Estimated by a model fitted to DFT

surrogate HSE06 predicts that the nearest-neighbour pair of the Fe interstitial and one Nb atom in place of a host Mg atom in rock-salt MgO (remark: shallow levels aren't counted) has a +4/+3 thermodynamic level below the CBM of 4.69 eV.
ML-HSE06 gives the nearest-neighbour pair of substitutional P on the O site and S occupying one O site in wurtzite ZnO (P63mc) (remark: shallow levels aren't counted) a CBM-referenced depth of ε(+1/0) of 1.2 eV.
surrogate HSE06 gives a Ge atom occupying a La site next to Li substituting for La in A-La2O3 (remark: shallow levels aren't counted) a +2/+1 level below the conduction band minimum of 4.74 eV.